# Machine-learning estimates for known or invented materials

Within ML-r2SCAN+rVV10, P6/mmm NbB2(10-11) on P63mc Ru7B3(0001) is found to have a contact potential of -0.25 eV.
Within ML-r2SCAN meta-GGA, SrGa$_{2}$Al$_{6}$ [P4/mmm, #123] is found to have an interband ε2 (3 eV) of 15.4.
Within ML-r2SCAN meta-GGA, Zn$_{2}$S(SH)$_{2}$ [P-3m1, #164] is found to have a r2SCAN gap without the coupling of 2.45 eV.
Within ML-r2SCAN meta-GGA, Ir$_{2}$Au$_{3}$Zn$_{3}$ [Immm, #71] is found to have a resistivity times mean free path of 13.6 ×10⁻¹⁶ Ω m².
Within ML-r2SCAN+rVV10 and r2SCAN, Sr$_{4}$BiAsO [I4mm, #107] is found to have a largest shear d of 10.0 pC/N.
the interface of Al$_{x}$Ga$_{1-x}$Sb (x = 0.5) with Zn$_{0.9375}$Mg$_{0.0625}$S$_{0.125}$Se$_{0.875}$, strained to MgS$_{0.3125}$Te$_{0.6875}$ (001) was studied in ML-HSE06 + SOC, where its estimated first layer's gap equals 1.17 eV.
Within ML-r2SCAN meta-GGA, Nb$_{3}$Fe$_{9}$Sn$_{14}$Rh$_{8}$ [P6/m, #175] is found to have a size of the spin polarisation at Fermi level of 0.6 %.
Within ML-HSE06 + SOC, In0.875Al0.125P/GaAs0.3125Sb0.6875 on GaAs(110) is found to have an estimated second layer's gap of 0.571 eV.